Surrogate-model predictions

[estimated r2SCAN+rVV10] MgAs4(100)/K2HgO2(001): work of separation = 0.5 J/m2
[estimated r2SCAN+rVV10] Co2MnGe(110)/AlInP2(100) [zincblende (110)] (remark: this method failed a lab check: work of separation): work of separation = 2.5 J/m2
[estimated r2SCAN+rVV10] Ti6O(10-10)/Ta2N(10-10): work of separation = 6 J/m2
[estimated r2SCAN+rVV10] Fm-3m Ag(110) on P41212 SiO2(100) (remark: this method failed a lab check: work of separation): work of separation = 1.6 J/m2
[estimated r2SCAN+rVV10] AlB2-type YSi2(10-10)/hexagonal C(0001): work of separation = 0.3 J/m2
[estimated r2SCAN+rVV10] Pd4Se(100)/Cu(111): work of separation = 3.4 J/m2
[estimated r2SCAN+rVV10] V(110) bonded to Y-terminated YB2(0001) (aluminium diboride structure) (remark: this method has passed no lab check, and failed one on pairs that react): work of separation = 3 J/m2
[estimated r2SCAN+rVV10] Cu(111)/RuAl(111): work of separation = 3.8 J/m2
[estimated r2SCAN+rVV10] ThSe2(001)/MgB4(100): work of separation = 1.5 J/m2
[estimated r2SCAN+rVV10] NbO(100)/CsN3(112) (remark: this method failed a lab check: work of separation): work of separation = 1.2 J/m2
[estimated r2SCAN+rVV10] I4/mcm Ni2B(101) on Fm-3m CaS(100) (remark: this method failed a lab check: work of separation): work of separation = 1.4 J/m2
[estimated r2SCAN+rVV10] Os(0001)/AgCoO2(0001) (remark: this method failed a lab check: work of separation): work of separation = 2.9 J/m2
[estimated r2SCAN+rVV10] TlSbTe2(0001)/Ag3AsS4(010): work of separation = 0.3 J/m2
[estimated r2SCAN+rVV10] HoS(100)/Ti2C(100): work of separation = 1.8 J/m2
[estimated r2SCAN+rVV10] Pt(111)/BAs(110) (remark: this method failed a lab check: work of separation): work of separation = 3 J/m2
[estimated r2SCAN+rVV10] Cu(100)/MgSc2S4(100) (remark: this method failed a lab check: work of separation): work of separation = 1.2 J/m2
[estimated r2SCAN+rVV10] I4/mcm W5Si3(110) on Fm-3m Rh(100): work of separation = 5.4 J/m2
[estimated r2SCAN+rVV10] Ga(010) on NiGe(210) (MnP structure) (remark: this method has passed no lab check, and failed one on pairs that react): work of separation = 1.9 J/m2
[estimated r2SCAN+rVV10] Pnma Nb2C(201) on R-3 CrCl3(0001) (remark: this method failed a lab check: work of separation): work of separation = 0.6 J/m2
[estimated r2SCAN+rVV10] Pm-3m NiAl(111) on P-3m1 Nd2O2S(0001) (remark: this method failed a lab check: work of separation): work of separation = 2.2 J/m2
[estimated r2SCAN+rVV10] WSi2(001)/CaO(100) (remark: this method failed a lab check: work of separation): work of separation = 0.8 J/m2
[estimated r2SCAN+rVV10] TiGa3(112)/Ge2ON2(110) (remark: this method failed a lab check: work of separation): work of separation = 2.2 J/m2
[estimated r2SCAN+rVV10] ZrRh3(111)/HfMo2(111): work of separation = 5.4 J/m2
[estimated r2SCAN+rVV10] YGa2(11-20)/Sb2TeSe2(0001) (remark: this method failed a lab check: work of separation): work of separation = 0.7 J/m2
[estimated r2SCAN+rVV10] Sr(10-10)/V5Si3(110): work of separation = 2.1 J/m2
[estimated r2SCAN+rVV10] Ta2C(0001)/Ba2PCl(0001) (remark: this method failed a lab check: work of separation): work of separation = 0.9 J/m2
[estimated r2SCAN+rVV10] P6/mmm La10Si8O3(10-10) on P63/mmc Nb4AlC3(0001): work of separation = 2.8 J/m2
[estimated r2SCAN+rVV10] Ta(111)/Fe3C(010): work of separation = 4.9 J/m2
[estimated r2SCAN+rVV10] Ta(110) bonded to GeO2(100) (rutile structure) (remark: this method failed a lab check: a work of adhesion's change between two substrates): work of separation = 4.3 J/m2
[estimated r2SCAN+rVV10] Pd(111)/Ta6S(10-1): work of separation = 4.5 J/m2
[estimated r2SCAN+rVV10] TbTe(100)/TbHg(111): work of separation = 1.3 J/m2
[estimated r2SCAN+rVV10] Ag(001) on N-ended TaN(11−21) (ε-TaN structure) (remark: this method has passed no lab check, and failed one on pairs that react): work of separation = 1.7 J/m2